These calculated values have been blurred a little, so none is exact.

Note on the 3C-SiC (110)–HfH2 interface (remark: this method failed its lab check): p-type Schottky barrier height with approximate r2SCAN with HSE06 band edges is 1.9 eV.
Method: approximate r2SCAN with hybrid band edges; property: valence-band offset ΔEv (barrier for holes); structure: amorphous Ba0.7Sc0.3O1.15 on GaAs (remark: a learned potential made the glass; this method failed its lab check); value: 1.89 eV.
With approximate r2SCAN+rVV10 with HSE06 band edges, the p-type Schottky barrier height for MgCu2-type ZrW2 (111) deposited on hexagonal BN (0001) (remark: this method failed a lab check: a barrier's change between two metals on one substrate) is about 3.91 eV.
Evaluating the p-type Schottky barrier height for crystalline VWC2 on amorphous Al2O3 with 7 O/nm² between them (remark: a learned potential made the glass; doubtful) with approximate r2SCAN with HSE06 band edges gives 3.03 eV.
This section concerns the Cu (100)–1L WSSe (Se side down) interface (remark: this method failed a lab check: a barrier's change between two contacts, against spectra), whose p-type Schottky barrier height in approximate r2SCAN+rVV10 with HSE06 band edges is 1.10 eV.
The p-type Schottky barrier height for cubic La (110) deposited on orthorhombic inverse perovskite Sr3SiO (100) (remark: this method failed a lab check: a barrier's change between two metals on one substrate), according to approximate r2SCAN+rVV10 with HSE06 band edges, is 0.09 eV.
If you need the p-type Schottky barrier height for Pnnm NiSb2(010) on P-1 HfZrO4(001) [baddeleyite (001)] (remark: this method failed a lab check: a barrier's change between two metals on one substrate), approximate r2SCAN+rVV10 with HSE06 band edges gives 3.9 eV.
As for monolayer WSSe (Se side down) on Sb(01-12) (remark: this method failed a lab check: a barrier's change between two contacts, against spectra), the p-type Schottky barrier height with approximate r2SCAN+rVV10 with HSE06 band edges comes out at about 1.25 eV.
For a system consisting of D019 Ti3Al (0001) deposited on spinel ZnRh2O4 (111) (remark: this method failed a lab check: a barrier's change between two metals on one substrate), the approximate r2SCAN+rVV10 with HSE06 band edges p-type Schottky barrier height is 2.45 eV.
The entry for the Si (110)–AuCu interface (remark: this method failed its lab check) records the approximate r2SCAN with HSE06 band edges p-type Schottky barrier height as about 0.3 eV.
Property: p-type Schottky barrier height; system: YGa on ZnS(001) (remark: this method failed its lab check); approximate r2SCAN with HSE06 band edges value: about 2.08 eV.
As for the GaN (0001)–Ir2Si interface (remark: this method failed its lab check), the p-type Schottky barrier height with approximate r2SCAN with HSE06 band edges comes out at 2.9 eV.
Entry for the Ge (100)–ScPd3 interface (remark: this method failed its lab check): approximate r2SCAN with HSE06 band edges p-type Schottky barrier height = 0.5 eV.
